ML-r2SCAN+rVV10 gives the CdGa4Sb4Se (11-20) surface [No. 160] (from the bulk band edges) an ionization energy of 4.7 eV. ML-r2SCAN+rVV10 predicts that non-crystalline Nb2O5-HfO2-TeO2 (molar ratio 35.1:58.1:6.8) (remark: a learned potential made the glass) has an energy of formation from the elements of -3.1 eV per atom. ML-r²SCAN gives the Ir_Sr + Sr_Ir antisite pair in SrIrO3 [No. 194] (charge: 0) a formation energy of a pair of neighbouring anti-site defects of 5.2 eV. ML-r2SCAN+rVV10 gives a film of Bi (0001) on delafossite-structured CuAlO2 (01−12) (remark: this method failed a lab check) a reversible work per unit area to separate the interface into two free surfaces of 0.5 J m-2. ML-r²SCAN gives Al6Se2Te [No. 14] a room-temperature resistivity of 51 μΩ cm. ML-r2SCAN+rVV10 with HSE06 band edges gives a film of Cu3Au (111) on zircon-structured ZrSiO4 (100) an E_c − E_F at the interface of 2.1 eV. ML-r2SCAN+rVV10 with HSE06 band edges gives TaSe2/single-layer PtS2 (remark: this method failed a lab check) an E_c − E_F at the interface of 1.3 eV. ML-r²SCAN gives a neutral Sc vacancy in Sc3AuN [No. 74] (Sc-rich growth conditions) an E_form of 2.8 eV. ML-r2SCAN+rVV10 with HSE06 band edges predicts that HfTe2/single-layer MoSSe (S side down) (remark: this method failed a lab check) has an E_c − E_F at the interface of 0.5 eV. ML-HSE predicts that non-crystalline Ta2O5-Al2O3-MgO (molar ratio 37.2:28.1:34.7) (remark: a learned potential made the glass) has an estimated bandgap with tail states of 5.0 eV. ML-r2SCAN+rVV10 with HSE06 band edges predicts that Fm-3m NaCl(100) on P42/mnm SnO2(100) has an E_v(film) - E_v(substrate) of 0.5 eV. ML-r2SCAN+rVV10 predicts that non-crystalline S57Te35Ca5Sb3 (remark: a learned potential made the glass) has an energy of formation from the elements of 0.0 eV per atom.